Zr2MnBeMo (Cm)
functional: ML-r²SCAN
electron-phonon resistivity at 300 K: 86 μΩ·cm

I4/mmm Pt2Si(100) on I-42d ZnSnSb2(110)
functional: ML-r2SCAN+rVV10 with HSE06 band edges
remark: this method failed a lab check
n-type SBH: 0.17 eV

crystalline NbAlN$_2$/HfO$_2$ stack, with 7 O/nm² at the interface
functional: ML-r²SCAN
remark: a learned potential made the glass
unrelaxed work of separation: 4.90 J/m2

Mg2MnO4 (Cmmm)
functional: ML-PBEsol+U, on the structure from r2SCAN+U
high-frequency dielectric constant ε$_∞$: 4.37

RbTaVO$_5$F (Cc, No. 9)
functional: ML-r²SCAN
hole mass: 3.5 m₀

Cs$_2$HoMnVC$_{16}$ (Pm, No. 6)
functional: ML-r²SCAN
bulk modulus K: 62 GPa

BaAu$_2$OsH$_8$ (P4$_2$/mmc, No. 131)
functional: ML-r²SCAN
hole mass: 0.87 m₀

crystalline WZrC2 on amorphous HfSiO4
functional: ML-r²SCAN
remark: a learned potential made the glass; this method failed a lab check
Φ$_m$,eff: 4.26 eV

Hf$_6$Pb$_2$Sn (Immm, No. 71)
functional: ML-r²SCAN
bulk modulus K: 111 GPa

Na2Te (Fm-3m), Te vacancy
functional: ML-DD-RSH-CAM
remark: further charges may be stable
donor level (0/+1) above E$_v$: 2.71 eV

non-crystalline La$_{0.74}$H$_{0.26}$ (2.107 g/cm3)
functional: ML-r2SCAN+rVV10
remark: a learned potential made the glass
Young's modulus: 37.0 GPa

Y$_2$(O$_2$)$_3$ (R$\bar{3}$c, No. 167), O vacancy (V$_{\mathrm{O}}$) diffusion, ion charge: -2, path: the easiest
functional: ML-r2SCAN on a learned potential's paths
E$_{mig}$: 0.90 eV

Sc$_2$InN$_2$ (Immm, No. 71)
functional: ML-r²SCAN
formation energy per atom: -1.47 eV per atom

junction between Sr$_{0.5}$Pb$_{0.5}$TiO$_3$ and PbZr$_{0.25}$Ti$_{0.75}$O$_3$, coherently strained to (001)-oriented NdGaO$_3$
functional: an ML model of a dielectric-dependent hybrid + SOC
remark: this method failed a lab check
valence band offset ΔE$_v$ (positive if lower in the second layer): 0.05 eV

LiV$_7$ (Fm$\bar{3}$m, No. 225), (111) slab
functional: ML-r²SCAN
adsorption energy E$_{ads}$ of F at the r2SCAN level: -2.59 eV

Si-doped Co at 750 K
functional: ML-r²SCAN
grain-boundary segregation free energy ΔG$_{seg}$: -0.28 eV

non-crystalline strontium silicon tantalum oxynitride (Si/(Sr+Si+Ta) = 0.37, Ta/(Sr+Si+Ta) = 0.17, N/(N+O) = 0.37)
functional: an ML model of a learned potential
mass per unit volume: 4.62 g/cm3

Ag(100) contact to ML GaS
functional: ML-r2SCAN+rVV10
unrelaxed work of separation W$_{sep}$: 0.47 J/m2

Ti$_4$Al$_2$C$_3$ (R$\bar{3}$m, No. 166), neutral Al vacancy (V$_{\mathrm{Al}}$), Al-rich
functional: ML-r²SCAN
formation energy E$_f$: 1.74 eV

amorphous Mg39Se32Ta22Al7 oxide
functional: ML-HSE06
remark: a learned potential made the glass
estimated energy gap including band tails: 4.67 eV

SrPd$_4$SnP$_2$ (P6$_3$/mmc, No. 194)
functional: ML-r²SCAN
ω$_p$: 4.72 eV

MgCdZn2S4 (P-4m2), N on S's site
functional: an ML model of the study of a defect (r2SCAN, against HSE06's band edges, with one trapped carrier's self-interaction removed)
remark: further charges may be stable
ΔH$_f$ of the defect at E$_F$ = E$_{VBM}$ + E$_g$/2 in its most favorable growth limit: 2.25 eV

Bi(0001) on BaSO4(100) (baryte structure)
functional: ML-r2SCAN+rVV10
remark: this method failed a lab check
reversible work per unit area to separate the interface into two free surfaces: 0.23 J/m2

non-crystalline Ge$_{0.08}$Te$_{0.41}$Se$_{0.51}$
functional: ML-r2SCAN+rVV10
remark: a learned potential made the glass
formation energy: 0.04 eV per atom